Estimated by a model fitted to DFT

{"formula": "TaN(10-10) [P-62m]/TbHg(110)", "xc": "ML-estimated r2SCAN+rVV10", "separation work [J/m²]": 3.5}
{"formula": "Ni3S2(01-12)/CdSnP2(110)", "xc": "ML-estimated r2SCAN+rVV10", "remark": "this method failed a lab check: work of separation", "separation work [J/m²]": 1.38}
{"formula": "P3121 AlPO4(10-10) on R-3m KErS2(10-14)", "xc": "ML-estimated r2SCAN+rVV10", "separation work [J/m²]": 0.56}
{"formula": "TiS2(0001)/PbS(100)", "xc": "ML-estimated r2SCAN+rVV10", "separation work [J/m²]": 0.47}
{"formula": "WN(10-10)/Co2MnSn(110)", "xc": "ML-estimated r2SCAN+rVV10", "separation work [J/m²]": 2.42}
{"formula": "YH2(111)/NbIr(101)", "xc": "ML-estimated r2SCAN+rVV10", "separation work [J/m²]": 2.57}
{"formula": "BaZnF4(010)/GaO2H(100)", "xc": "ML-estimated r2SCAN+rVV10", "separation work [J/m²]": 0.48}
{"formula": "V6Si5(011)/cubic GeTe(111)", "xc": "ML-estimated r2SCAN+rVV10", "remark": "this method failed a lab check: work of separation", "separation work [J/m²]": 1.77}
{"formula": "Cu(110)/CdZnTe2(001) [zincblende (100)]", "xc": "ML-estimated r2SCAN+rVV10", "remark": "this method failed a lab check: work of separation", "separation work [J/m²]": 1.25}
{"formula": "film of TiAl(101) on TiSi2(111) (C54 type)", "xc": "ML-estimated r2SCAN+rVV10", "remark": "this method has passed no lab check, and failed one on pairs that react", "ideal work of separation (W_sep) [J/m²]": 3}
{"formula": "NiAs(10-10)/CuS(0001)", "xc": "ML-estimated r2SCAN+rVV10", "separation work [J/m²]": 1.09}
{"formula": "Pnma Fe3C(010) on Fm-3m Pt(110)", "xc": "ML-estimated r2SCAN+rVV10", "separation work [J/m²]": 5.23}
{"formula": "MgH2(100)/rhombohedral LaAlO3(11-20)", "xc": "ML-estimated r2SCAN+rVV10", "separation work [J/m²]": 1.91}
{"formula": "Cmcm SrSn(010) on P6/mmm MgB2(0001)", "xc": "ML-estimated r2SCAN+rVV10", "separation work [J/m²]": 1.95}
{"formula": "Ru7B3(10-10)/Rb2TeCl6(100)", "xc": "ML-estimated r2SCAN+rVV10", "remark": "this method failed a lab check: work of separation", "separation work [J/m²]": 0.64}
{"formula": "ScB2(11-20)/Pt3Te4(0001)", "xc": "ML-estimated r2SCAN+rVV10", "separation work [J/m²]": 1.61}
{"formula": "MoB(001)/TiSe2(0001)", "xc": "ML-estimated r2SCAN+rVV10", "separation work [J/m²]": 1.18}
{"formula": "Ti4O5(001)/Pt3Ge(101)", "xc": "ML-estimated r2SCAN+rVV10", "separation work [J/m²]": 2.74}
{"formula": "Pmn21 TaIrTe4(001) on Im-3m Li(110)", "xc": "ML-estimated r2SCAN+rVV10", "separation work [J/m²]": 1.21}
{"formula": "P3121 GeO2(10-11) on Cmce Ta3I7(001)", "xc": "ML-estimated r2SCAN+rVV10", "separation work [J/m²]": 0.22}
{"formula": "LaCuO3(10-14)/TaSi2(10-10)", "xc": "ML-estimated r2SCAN+rVV10", "separation work [J/m²]": 3.75}
{"formula": "Y2C(0001)/Mo2N(001)", "xc": "ML-estimated r2SCAN+rVV10", "separation work [J/m²]": 2.82}
{"formula": "Pd2Ge(11-21)/Ti3Al(0001)", "xc": "ML-estimated r2SCAN+rVV10", "separation work [J/m²]": 3.81}
{"formula": "Ni2B(110)/SrMg2N2(0001)", "xc": "ML-estimated r2SCAN+rVV10", "remark": "this method failed a lab check: work of separation", "separation work [J/m²]": 2.23}